Thanks — so EuBe2As2 has an ML-estimated direct gap of 0.31 eV, right?
Product: Sn0.7Sr0.3S
ML-estimated direct energy gap: 1.37 eV